Values estimated by a neural network for known or invented materials (not first-principles results)

KTaO₃/PbSnO₃ heterojunction, pseudomorphic on KNbO₃(001); an ML model of a dielectric-dependent hybrid + SOC (remark: this method failed a lab check); electron barrier from the first layer into the second -0.01 eV
Ca0.5Pb0.5HfO3/Ba0.5Ca0.5ZrO3 on KNbO3(001); an ML model of a dielectric-dependent hybrid + SOC (remark: this method failed a lab check); electron barrier from the first layer into the second -0.30 eV
SrSnO₃/CaZr₀.₇₅Sn₀.₂₅O₃ heterojunction, pseudomorphic on CaHf₀.₂₅Ti₀.₇₅O₃(001); an ML model of a dielectric-dependent hybrid + SOC (remark: this method failed a lab check); electron barrier from the first layer into the second 2.06 eV
K₀.₅Na₀.₅TaO₃/Na₀.₅Ag₀.₅TaO₃ heterojunction, pseudomorphic on LSAT(001); an ML model of a dielectric-dependent hybrid + SOC (remark: this method failed a lab check); electron barrier from the first layer into the second 0.13 eV